Values estimated by a neural network for materials that may not exist

We ran ML-r²SCAN with HSE06's shift on amorphous Si44Te33Se23 (remark: a learned potential made the glass; this method failed a lab check) and found that its estimated optical gap E_opt from Tauc extrapolation is 1.45 eV.

We ran ML-r²SCAN with HSE06's shift on amorphous W52Pd43B5 oxide (remark: a learned potential made the glass; this method failed a lab check) and found that its estimated optical gap E_opt from Tauc extrapolation is 3.62 eV.

When amorphous 63.3SnO2·26.6In2O3·10.1BaO is calculated with ML-r²SCAN with HSE06's shift (remark: a learned potential made the glass; this method failed a lab check), the estimated optical gap E_opt from Tauc extrapolation is 2.26 eV.

We ran ML-r²SCAN with HSE06's shift on amorphous 73.8ZrO2·19La2O3·7.1BaO (remark: a learned potential made the glass; this method failed a lab check) and found that its estimated optical gap E_opt from Tauc extrapolation is 5.21 eV.

When amorphous In64Si19Ti17 oxide is calculated with ML-r²SCAN with HSE06's shift (remark: a learned potential made the glass; this method failed a lab check), the estimated optical gap E_opt from Tauc extrapolation is 3.40 eV.

When amorphous Ga7Se68S25 is calculated with ML-r²SCAN with HSE06's shift (remark: a learned potential made the glass; this method failed a lab check), the estimated optical gap E_opt from Tauc extrapolation is 1.50 eV.

We ran ML-r²SCAN with HSE06's shift on amorphous 56.5CaO·21.7SiO2·8.7In2O3·13ZnO (remark: a learned potential made the glass; this method failed a lab check) and found that its estimated optical gap E_opt from Tauc extrapolation is 3.96 eV.

When amorphous Ge4Te90Se6 is calculated with ML-r²SCAN with HSE06's shift (remark: a learned potential made the glass; this method failed a lab check), the estimated optical gap E_opt from Tauc extrapolation is 0.50 eV.

When amorphous Zr10Se90 is calculated with ML-r²SCAN with HSE06's shift (remark: a learned potential made the glass; this method failed a lab check), the estimated optical gap E_opt from Tauc extrapolation is 1.41 eV.

When amorphous Ge11Sb26S63 is calculated with ML-r²SCAN with HSE06's shift (remark: a learned potential made the glass; this method failed a lab check), the estimated optical gap E_opt from Tauc extrapolation is 2.11 eV.

When amorphous Ge60Te33Se7 is calculated with ML-r²SCAN with HSE06's shift (remark: a learned potential made the glass; this method failed a lab check), the estimated optical gap E_opt from Tauc extrapolation is 0.35 eV.

We ran ML-r²SCAN with HSE06's shift on amorphous 62.6Lu2O3·37.4GeO2 (remark: a learned potential made the glass; this method failed a lab check) and found that its estimated optical gap E_opt from Tauc extrapolation is 4.74 eV.

When amorphous Ba53Mo47 oxide is calculated with ML-r²SCAN with HSE06's shift (remark: a learned potential made the glass; this method failed a lab check), the estimated optical gap E_opt from Tauc extrapolation is 4.50 eV.

When amorphous 83Ta2O5·17Nb2O5 is calculated with ML-r²SCAN with HSE06's shift (remark: a learned potential made the glass; this method failed a lab check), the estimated optical gap E_opt from Tauc extrapolation is 4.46 eV.

When amorphous 53La2O3·47Nb2O5 is calculated with ML-r²SCAN with HSE06's shift (remark: a learned potential made the glass; this method failed a lab check), the estimated optical gap E_opt from Tauc extrapolation is 4.67 eV.

We ran ML-r²SCAN with HSE06's shift on amorphous Ge21Si5Se65S9 (remark: a learned potential made the glass; this method failed a lab check) and found that its estimated optical gap E_opt from Tauc extrapolation is 1.81 eV.

When amorphous 39.5Ta2O5·21.8Al2O3·38.7ZrO2 is calculated with ML-r²SCAN with HSE06's shift (remark: a learned potential made the glass; this method failed a lab check), the estimated optical gap E_opt from Tauc extrapolation is 4.86 eV.

When amorphous Sn20As21Se59 is calculated with ML-r²SCAN with HSE06's shift (remark: a learned potential made the glass; this method failed a lab check), the estimated optical gap E_opt from Tauc extrapolation is 1.18 eV.

We ran ML-r²SCAN with HSE06's shift on amorphous 84HfO2·10BaO·6TiO2 (remark: a learned potential made the glass; this method failed a lab check) and found that its estimated optical gap E_opt from Tauc extrapolation is 4.69 eV.

We ran ML-r²SCAN with HSE06's shift on amorphous In33Ag19Te6Se42 (remark: a learned potential made the glass; this method failed a lab check) and found that its estimated optical gap E_opt from Tauc extrapolation is 0.78 eV.

We ran ML-r²SCAN with HSE06's shift on amorphous In3As18Se79 (remark: a learned potential made the glass; this method failed a lab check) and found that its estimated optical gap E_opt from Tauc extrapolation is 1.46 eV.

When amorphous Ge43Te40S17 is calculated with ML-r²SCAN with HSE06's shift (remark: a learned potential made the glass; this method failed a lab check), the estimated optical gap E_opt from Tauc extrapolation is 0.54 eV.

When amorphous Si0.66Ba0.21Ge0.13O0.665N0.75 is calculated with ML-r²SCAN with HSE06's shift (remark: a learned potential made the glass; this method failed a lab check), the estimated optical gap E_opt from Tauc extrapolation is 4.35 eV.

When amorphous Ta21Se79 is calculated with ML-r²SCAN with HSE06's shift (remark: a learned potential made the glass; this method failed a lab check), the estimated optical gap E_opt from Tauc extrapolation is 1.61 eV.

When amorphous 38.8Al2O3·50.7SiO2·10.4Na2O is calculated with ML-r²SCAN with HSE06's shift (remark: a learned potential made the glass; this method failed a lab check), the estimated optical gap E_opt from Tauc extrapolation is 5.98 eV.

When amorphous 61TiO2·32.1SrO·7Y2O3 is calculated with ML-r²SCAN with HSE06's shift (remark: a learned potential made the glass; this method failed a lab check), the estimated optical gap E_opt from Tauc extrapolation is 4.49 eV.

We ran ML-r²SCAN with HSE06's shift on amorphous 61La2O3·21Nb2O5·18Al2O3 (remark: a learned potential made the glass; this method failed a lab check) and found that its estimated optical gap E_opt from Tauc extrapolation is 4.78 eV.

We ran ML-r²SCAN with HSE06's shift on amorphous Al0.8Si0.2O0.8N0.533 (remark: a learned potential made the glass; this method failed a lab check) and found that its estimated optical gap E_opt from Tauc extrapolation is 4.74 eV.

We ran ML-r²SCAN with HSE06's shift on amorphous Si50Te30S20 (remark: a learned potential made the glass; this method failed a lab check) and found that its estimated optical gap E_opt from Tauc extrapolation is 1.41 eV.

When amorphous 93TiO2·7P2O5 is calculated with ML-r²SCAN with HSE06's shift (remark: a learned potential made the glass; this method failed a lab check), the estimated optical gap E_opt from Tauc extrapolation is 4.05 eV.

When amorphous 98.5HfO2·1.5P2O5 is calculated with ML-r²SCAN with HSE06's shift (remark: a learned potential made the glass; this method failed a lab check), the estimated optical gap E_opt from Tauc extrapolation is 5.48 eV.

When amorphous 80.2HfO2·17.4B2O3·2.4Al2O3 is calculated with ML-r²SCAN with HSE06's shift (remark: a learned potential made the glass; this method failed a lab check), the estimated optical gap E_opt from Tauc extrapolation is 5.70 eV.